Values estimated by a neural network for real and hypothetical materials (not calculations).

* Ca3In2As4 (space group Pnnm): ML-r²SCAN mh* 0.33 m_e
* TlAgSnF6 (space group P312): ML-r²SCAN mh* 13.1 m_e
* NaMnScTe3 (space group Cmcm): ML-r2SCAN+rVV10 mh* 0.81 m_e
* C14H18F2N6O6 (space group P-1): ML-r2SCAN+rVV10 mh* 11.6 m_e
* TmHO (space group F-43m): ML-r²SCAN mh* 1.29 m_e
* Sr3PbS4 (space group R-3m): ML-r²SCAN mh* 0.86 m_e
* ScMnInTe3 (space group P1): ML-r2SCAN+rVV10 mh* 0.55 m_e
* Sr3ErRhO6 (space group R-3c): ML-r²SCAN mh* 4.1 m_e
* C3H4CdIN3S (space group P21/c): ML-r2SCAN+rVV10 mh* 4.2 m_e
* Sr2Cu2GaAlO7 (space group Ima2): ML-r2SCAN+U mh* 1.98 m_e
* AlCdIrSe6 (space group C2/m): ML-r²SCAN mh* 0.71 m_e
* K2U2Ag2MoO12 (space group P21/c): ML-r²SCAN mh* 4.4 m_e
* C12H11ClN4O2 (space group P-1): ML-r2SCAN+rVV10 mh* 8.5 m_e
* AgH5I2O6F4 (space group P21/c): ML-r²SCAN mh* 12.1 m_e
* ordered Na1.5Rb0.5ZnH4 (space group P-3m1): ML-r²SCAN mh* 1.59 m_e
* CuCoVO4 (space group R-3m): ML-r2SCAN+U mh* 4.2 m_e